Ga₃Ir₄Pt₂ReSr₂ (P2/m); ML-r2SCAN; resistivity ρ at 300 K: 37.6 micro-ohm cm
AgAl₂In₂Mn₆Zr₁₀ (R3̄m); ML-r2SCAN; ħω_p: 1.95 eV
Cs4MgBi9Sb7 (P-1), (100) surface, from the bulk band edges; ML-HSE06; ionization potential (IP): 3.80 eV
HfIr₃–6H-SiC(0001) interface; ML-r²SCAN with HSE06 band edges (remark: this method failed a lab check); barrier height Φ_Bn: 1.18 eV
Cl₁₅I₅In₆Rb₁₈Te₆ (P1); ML-r²SCAN+rVV10; conduction-band effective mass: 1.11 m₀
a-Si₀.₅₂Hf₀.₂₆Zr₀.₁₇B₀.₀₅O₀.₈₇N₀.₇₄; ML-r2SCAN (remark: a learned potential made the glass); dielectric constant κ (static): 13.0
AsB₂Ge₂O₁₀P (R3); ML-r²SCAN+rVV10; hole mass: 3.6 m₀
C₂Sr (C2/c); ML-r2SCAN; static relative permittivity: 8.1
Yb(100) (Fm3̄m)/AlP(100) (F4̄3m); ML-r²SCAN+rVV10 (remark: this method failed a lab check); ideal work of separation: 2.54 J m⁻²
La2Sn2O7 (Fd-3m), O vacancy; ML-HSE06 (remark: further charges may be stable); (+/0) defect level above the top of the valence band: 3.00 eV
(103)-oriented FePdPt surface (I4mm); an ML model of the study of adsorption in HSE06 (starting from r²SCAN+rVV10's structures); HSE06-calculated hydrogen adsorption energy ΔE_H: -0.59 eV
Zr (P63/mmc), dilute Ru solute; ML-r2SCAN; dissolution energy from the elemental solute: 0.43 eV
AuClNiO (Cmcm); ML-HSE06; estimated bandgap: 1.95 eV
LaRu₂–Ge(110) interface; ML-r2SCAN; interfacial energy: -1.35 J m⁻²
AmBr₆Fr₂Li (Fm3̄m); ML-r²SCAN+rVV10; ΔE_f: -1.95 eV/atom
a-(Al₂O₃)₀.₄₇₇(TiO₂)₀.₄₃₈(La₂O₃)₀.₀₈₆; ML-r²SCAN+rVV10 (remark: a learned potential made the glass); per-atom formation energy: -3.33 eV/atom
CrGe₃In₂S₁₁ (R3); ML-r²SCAN+rVV10 (remark: without LO-TO splitting); highest phonon wavenumber at q = 0 (without LO–TO splitting): 399 cm^-1
Lu₂Mo₃O₁₂ (Cmce); ML-r2SCAN (remark: without LO-TO splitting); highest phonon wavenumber at q = 0 (without LO–TO splitting): 999 cm^-1
I₄MnO₁₂ (P1); ML-r²SCAN+U; estimated bandgap: 1.96 eV
AgAlS2 (I-42d), Y on Ag's site; ML-HSE06 (remark: further charges may be stable); (+/0) defect level above the top of the valence band: 2.67 eV
Ir₃Sb₂Zr (C2/m); ML-r2SCAN; ħω_p: 2.25 eV
GaP₀.₆₈₇₅As₀.₃₁₂₅/In₀.₁₈₇₅Al₀.₈₁₂₅As₀.₆₂₅P₀.₃₇₅ heterojunction on a (001) AlP substrate; ML-HSE06+SOC (remark: this method failed a lab check); valence band lineup (first layer measured from the second layer): 0.16 eV
a-Al₂₅As₁₇Te₅₈ (at.%); ML-r²SCAN+D3 (remark: a learned potential made the glass); ΔE_form: -0.20 eV/atom
AlC₄Cr₇HfSc₂ (P4/mmm); ML-r2SCAN; estimated bandgap: 0.00 eV